Surrogate-model predictions

ZrSi(010) (Cmcm) with a TiSe(101̄0) (P6₃/mmc) overlayer
functional: estimated r2SCAN+rVV10
work of separation per unit area: 1.22 J m-2

Ni₂Si(001) (Pnma) with a Nd(0001) (P6₃/mmc) overlayer
functional: estimated r2SCAN+rVV10
work of separation per unit area: 3.46 J m-2

HfTe₅(010) (Cmcm) with a Fe₃C(110) (Pnma) overlayer
functional: estimated r2SCAN+rVV10
work of separation per unit area: 1.1 J m-2

Ba₃P₂O₈(0001) (R3̄m) with a ZrSi(001) (Cmcm) overlayer
functional: estimated r2SCAN+rVV10
remark: this method failed a lab check: work of separation
work of separation per unit area: 0.87 J m-2

SrCuAs(101̄0) (P6₃/mmc) with a MoO₃(100) (Pnma) overlayer
functional: estimated r2SCAN+rVV10
work of separation per unit area: 0.84 J m-2

P63/mmc TiSe(10-10) on F-43m CuCl(110)
functional: estimated r2SCAN+rVV10
remark: this method failed a lab check: work of separation
work of separation per unit area: 0.25 J m-2

LaOCl(001) (P4/nmm) with a CaSe(100) (Fm3̄m) overlayer
functional: estimated r2SCAN+rVV10
work of separation per unit area: 0.75 J m-2

P4/mmm FePt(100) on Pnma BiF3(101)
functional: estimated r2SCAN+rVV10
remark: this method failed a lab check: work of separation
work of separation per unit area: 1.06 J m-2

Im-3m W(110) on Fd-3m Ge(111)
functional: estimated r2SCAN+rVV10
remark: this method failed a lab check: work of separation
work of separation per unit area: 3.13 J m-2

La(111) on Ru-ended RuSi(111) (caesium chloride structure)
functional: estimated r2SCAN+rVV10
remark: this method has passed no lab check, and failed one on pairs that react
interface separation energy: 3.63 J m-2

Pm-3m TaIr3(111) on Fm-3m YB12(111)
functional: estimated r2SCAN+rVV10
work of separation per unit area: 6.2 J m-2

Pm-3m CuAu3(100) on I4/mcm Fe2B(101)
functional: estimated r2SCAN+rVV10
work of separation per unit area: 3.27 J m-2